Learned estimates of DFT results.

| formula | space group | theory | predicted band gap [eV] |
|---|---|---|---|
| orthorhombic FeTc3Se4 | Pnma | ML-r2SCAN+rVV10 | 0.0 |
| trigonal Si4Sb4Te3S | P-3m1 | ML-r2SCANh | 0.2 |
| triclinic KTlRe2O8 | P-1 | ML-r2SCAN+rVV10 | 3.5 |
| monoclinic KCd5Cl11 | C2/m | ML-r2SCAN+rVV10 | 3.9 |
| CaZn2O3 | P31m | ML-r2SCANh | 2.8 |
| rhombohedral Zn16Se7SO8 | R-3m | ML-r²SCAN | 0.5 |
| monoclinic Ni14H14IVO | P21 | ML-r2SCAN+rVV10 | 0.0 |
| tetragonal Y6NiPd4Au | P4/mmm | ML-r²SCAN | 0.0 |
| trigonal LaGdCu2O4 | P-3m1 | ML-r2SCAN+rVV10 | 2.7 |
| cubic Al8P7N | F-43m | ML-r2SCAN+rVV10 | 0.8 |
| HfPH5C3O8 | Fmm2 | ML-r2SCAN+rVV10 | 4.2 |
| monoclinic RbGdMo2O8 | P21 | ML-r²SCAN | 4.0 |
| Ca4Cr4Si7 | I4/mmm | ML-r²SCAN | 0.0 |
| cubic Pd2Rh2Sn | Pm-3m | ML-r²SCAN | 0.0 |
| Mg16Co15Zn16As | I-42m | ML-r²SCAN | 0.0 |
| La4GaSi3 | Pmm2 | ML-r²SCAN | 0.0 |